README: all listed values are machine-learned estimates of what the stated method would give and should not be cited as calculations or measurements. Some random noise has been added.

Surrogate HSE06 | the Pt interstitial added to a monovacancy with two Sb substituted in its first shell in Si (Fd-3m) (remark: all defects neutral) | stepwise interstitial binding energy | 3.79 eV
The value we adopt for the surrogate HSE06 pair binding energy (energy of the isolated neutral defects minus that of the neutral pair) of Si (Fd-3m) containing one Pd atom in place of a host Si atom and Li on a host lattice site as nearest neighbours is about 1.5 eV.
The predicted attachment energy (one extra neutral interstitial joining a neutral cluster, positive if bound) for a single Co interstitial attached to a single B3V defect in Si, using surrogate HSE06, is 3.08 eV.
The stepwise interstitial binding energy that surrogate HSE06 assigns to an extra Ni atom between lattice sites attached to the Ge4V complex in silicon (remark: all defects neutral) is 3.1 eV.
Note on the 1NN complex of one Al atom in place of a host Si atom with substitutional Li on the Ge site in SiGe (remark: all defects neutral): defect-pair binding energy with surrogate HSE06 is about 1.77 eV.
For the neutral-interstitial binding energy for interstitial Fe trapped by a vacancy with three C on neighbouring lattice sites in Si (Fd-3m), the surrogate HSE06 value is about 2.73 eV.
When a pair of adjacent defects in Si comprising La substituting for Si and one S atom in place of a host Si atom is treated with surrogate HSE06, the pair binding strength (energy by which the neutral pair lies below its separate neutral constituents) is about 2.85 eV.
For a dopant-vacancy complex of composition Ge2S2V in Si (Fd-3m) (remark: all defects neutral), surrogate HSE06 gives the total vacancy-dopant binding energy as about 6.8 eV.
Result for a cluster of three S and one As substituted next to a vacancy in Ge (Fd-3m) (remark: all defects neutral), surrogate HSE06 level, total binding energy: about 7.77 eV.
Question: For a single vanadium interstitial held at a vacancy whose nearest neighbours include three Zn in silicon (remark: all defects neutral), what is the interstitial-to-cluster binding energy in surrogate HSE06? Answer: about 2.1 eV.
Property: defect-pair binding energy (all species neutral, positive for attraction); system: the As-on-Ge substitution immediately neighbouring Be at a site normally held by Ge in SiGe (F-43m); surrogate HSE06 value: 1.38 eV.
